Estimated by a model fitted to DFT

At the surrogate r2SCAN+rVV10 level, the Er (0001) (P63/mmc)/LaOF (101) (P4/nmm) interface (remark: this method failed a lab check: work of separation) shows a work of interfacial separation of 1.42 J/m2.

According to surrogate r2SCAN+rVV10, the Ta3B2 (100) (P4/mbm)/YSi (111) (Cmcm) interface has a work of interfacial separation of 3.22 J/m2.

According to surrogate r2SCAN+rVV10, the Nb3Te4 (10-10) (P63/m)/Mo2B (001) (I4/mcm) interface has a work of interfacial separation of 2.26 J/m2.

According to surrogate r2SCAN+rVV10, the Ni3P (110) (I-4)/TmAu (110) (Pm-3m) interface has a work of interfacial separation of 2.85 J/m2.

According to surrogate r2SCAN+rVV10, the Hf5Si3 (10-11) (P63/mcm)/GeSe (100) (Pnma) interface (remark: this method failed a lab check: work of separation) has a work of interfacial separation of 2.37 J/m2.

At the surrogate r2SCAN+rVV10 level, the Al (110) (Fm-3m)/CoAl2O4 (100) (Fd-3m) interface (remark: this method failed a lab check: work of separation) shows a work of interfacial separation of 2.15 J/m2.

At the surrogate r2SCAN+rVV10 level, the ZnSiO3 (110) (C2/c)/MgS (100) (Fm-3m) interface shows a work of interfacial separation of 0.67 J/m2.

According to surrogate r2SCAN+rVV10, the ZrN (100) (Fm-3m)/TlInSe2 (110) (I4/mcm) interface (remark: this method failed a lab check: work of separation) has a work of interfacial separation of 1.29 J/m2.